- amorphous Al56Si31B13 oxide: ML-r²SCAN (remark: a learned potential made the glass) static dielectric constant ε_0 6.04
- amorphous Hf95Zr5 oxynitride with 41% N: ML-r²SCAN (remark: a learned potential made the glass) static dielectric constant ε_0 24.5